A fitted model's guesses for possibly hypothetical materials (not calculations)

Compound  Space group  System  Functional  Energy to exchange two nearby atoms [eV]
Tl3Ni4InO14  R-3m  Tl and In on each other's sites, charge: 0  ML-r2SCAN+U  0.6
hexagonal CuInSn  P6_3/mmc, #194  Cu/Sn site exchange, charge: 0  ML-r2SCAN+rVV10  0.9
orthorhombic BaLaMnNbO6  Ama2, #40  La/Mn site exchange, charge: 0  ML-r2SCAN+U  1.5
tetragonal NiVZn2  P4mm, #99  Zn/Ni site exchange, charge: 0  ML-r2SCAN meta-GGA  0.3
cubic Ca6MoO8  Fm-3m, #225  Ca/Mo site exchange, charge: 0  ML-r2SCAN meta-GGA  2.3
hexagonal COsTc2  P-6m2, #187  C/Os site exchange, charge: 0  ML-r2SCAN meta-GGA  6.9
triclinic GeS3Si  P-1, #2  S/Ge site exchange, charge: 0  ML-r2SCAN+rVV10  3.3
tetragonal CuRh9Ta2  P4/mmm, #123  Cu/Rh site exchange, charge: 0  ML-r2SCAN meta-GGA  -0.1
cubic Fe22Ga10GeY7  Pm-3m, #221  Fe/Ga site exchange, charge: 0  ML-r2SCAN meta-GGA  0.4
orthorhombic In6Pr3Sb5  Pmmn, #59  In/Sb site exchange, charge: 0  ML-r2SCAN meta-GGA  0.7
trigonal Bi6PoTe2  P-3m1, #164  Bi/Te site exchange, charge: 0  ML-r2SCAN meta-GGA  0.0
tetragonal AsCaPt  I4_1md, #109  As/Pt site exchange, charge: 0  ML-r2SCAN meta-GGA  1.5